Machine-learning estimates, not calculations

Compound, System, Functional, Remark, Result
"crystalline InGaZnO4, with Ga and Zn ordered in rows", single Nb atom replacing Zn in the first coordination shell of Zn occupying one Ga site, estimated HSE06, shallow levels aren't counted, transition level below conduction band (+2/+1) 0.49 eV
c-BN, Hf on B's site next to Ti on B's site, ML-HSE06, shallow levels aren't counted, distance of the +1/0 level below the conduction band 1.8 eV
rock-salt MgO, vacancy on the O sublattice directly beside the As_O substitutional defect, ML-predicted HSE06, shallow levels aren't counted, charge transition level (+3/+2) below the conduction band minimum 5.19 eV
monoclinic ZrO2, N on the O site beside a Be atom occupying a Zr site, ML-predicted HSE06, shallow levels aren't counted, +2/+1 thermodynamic level below the CBM 3.04 eV
wurtzite GaN, complex of a Sb atom occupying a Ga site and a V_Ga vacancy, ML-estimated HSE06, shallow levels aren't counted, CBM-referenced depth of ε(+1/0) 2.08 eV
monoclinic HfO2, 1NN complex of B substituting for Hf with Sr at a site normally held by Hf, estimated HSE06, shallow levels aren't counted, energy of the 0/-1 transition below the conduction band bottom 4.84 eV
tetragonal SrTiO3, O occupying one Ti site immediately neighbouring the Cl_O substitutional defect, ML-estimated HSE06, shallow levels aren't counted, distance of the +2/+1 level below the conduction band 2.24 eV
monoclinic Ga2O3, Ti_Ga-H_i pair, surrogate HSE06, shallow levels aren't counted, transition level below conduction band (+2/+1) 1.06 eV
bixbyite Y2O3, Zn on Y's site next to interstitial H, surrogate HSE06, shallow levels aren't counted, energy of the +1/0 transition below the conduction band bottom 4.86 eV
α-Al2O3, nearest-neighbour pair of Ga substituting for O and P substituting for Al, ML-estimated HSE06, shallow levels aren't counted, depth of the +1/0 level below the CBM 3.12 eV